Provenance: each value below was estimated by a machine-learned model emulating the named method, and none was calculated or measured. Some random noise has been added.

The short answer is that the estimated HSE06 sequential binding energy (energy with which the preformed neutral cluster holds one further neutral interstitial) for the O_i defect held at the vacancy-centred Al2V cluster in silicon is 3.0 eV.
Next is the nearest-neighbour pair of Ta at an interstitial site and the P_O substitutional defect in Si2N2O, where estimated HSE06 puts the pair binding energy (energy of the isolated neutral defects minus that of the neutral pair) at 4.7 eV.
For Ge containing a substitutional As atom and As on a host lattice site as nearest neighbours, the association energy (energy released on pairing, with all species neutral) at the estimated HSE06 level of theory is about 0.14 eV.
For a system consisting of a single N interstitial in the interfacial region of Y3Si5 (AlB2 type with ordered vacancies)/Ge(110) (remark: an idealized interface), the estimated r2SCAN interfacial segregation energy (energy at the preferred interface site, taking the semiconductor interior as zero) is -3.8 eV.
Based on estimated HSE06, the defect-pair binding energy for the Pt_i defect adjacent to Ga at a site normally held by Si in SiGe (F-43m) (remark: all defects neutral) is estimated at 1.2 eV.
Applied to the 1NN complex of Ca at a site normally held by In with Ni at an interstitial site in In2O3 (Ia-3), estimated HSE06 gives the neutral-pair binding energy (positive when the pair is more stable than its separate neutral parts) as about 3.1 eV.
Next is an interstitial C atom attached to a vacancy whose nearest neighbours include two S in silicon (remark: all defects neutral), where estimated HSE06 puts the interstitial trapping energy at 2.1 eV.
With the estimated r2SCAN functional, the interface segregation energy for one Be atom in place of a host Si atom at the boundary between Si(001) and a film of GdSi2 (remark: an idealized interface) works out to -1.80 eV.
The value we adopt for the estimated HSE06 binding energy (neutral pair relative to its separate neutral parts, positive if bound) of the C-on-N substitution as a nearest neighbour of Li at an interstitial site in wurtzite AlN is 4.3 eV.
The estimated HSE06 number for the pair binding energy of TiO2 (I41/amd) with interstitial Ti sitting right next to substitutional P on the Ti site (remark: all defects neutral) is about 0.8 eV.
Entry for the nearest-neighbour configuration of the F interstitial and substitutional Y on the Si site in SiGe: estimated HSE06 neutral-pair binding energy (positive when the pair is more stable than its separate neutral parts) = 1.6 eV.
